Surrogate-model predictions.

KBiMgSe3 (P2_1/m) was studied in ML-HSE06, where its predicted band-gap energy equals 2.28 eV.